1. Ta2Si/diamond(100): ML-r2SCAN with HSE06 band edges (remark: this method failed a lab check) barrier height ΦBp 1.34 eV
2. Sb28H26Cl6N4Mo (P-1): ML-r2SCAN+rVV10 energy separation ΔE to the next valence band 0.080 eV
3. SiGe (Ge fraction 0.5)/SiGe (Ge fraction 0.40625) heterostructure, (001) orientation, at the in-plane lattice constant of Si: ML-HSE06 + SOC predicted Eg(Si0.5Ge0.5) 0.77 eV
4. InLa4C2Te (I4/mmm): ML-r2SCAN elastic stiffness constant C44 24.9 GPa
5. Pt4AsSe3 (P-42m): ML-r2SCAN calculated density 10.8 g/cm3
6. MgZrIrIn (F-43m), Mn on In's site, in the growth that favours it most: ML-r2SCAN with HSE06 band edges (remark: further charges may be stable) defect formation energy ΔHD,q (q = 0, EF = EV) 0.69 eV
7. InHf4N5 (R-3m): ML-r2SCAN atomisation energy per atom 6.83 eV/atom
8. MgOBr2 (Cm): ML-r2SCAN energy separation ΔE to the next valence band 0.191 eV
9. Al0.9375Ga0.0625Sb/In0.25Al0.75As0.3125Sb0.6875 on InP(001): ML-HSE06 + SOC predicted Eg(In0.25Al0.75As0.3125Sb0.6875) 1.21 eV
10. FrSr4Sn2P9 (P21/c): ML-r2SCAN+rVV10 elastic stiffness constant C11 77 GPa
11. Bi4ThBa3 (Cmmm): ML-r2SCAN volume per atom 41.7 Å³ per atom
12. Ga3MnNa3O8 (R-3m): ML-r2SCAN+U shifted to the HSE06 gap predicted blueshift of the absorption onset from the bandgap 0.349 eV
13. Ge2SbS3 (Immm): ML-r2SCAN+rVV10 formation energy with SOC -0.12 eV/atom
14. Ba4Ca2MgGa9Co12Ag2 (P21/m): ML-r2SCAN visible transmittance T_vis at a film thickness of 10 nm 29.6 %
15. Rb3Y2Cl9 (R-3c): ML-r2SCAN + SOC valence-band spin-splitting coefficient α 0.0000 eV Å
16. Ga2MgTe4 (Fddd): ML-r2SCANh net magnetic moment μ 0.000 μB per atom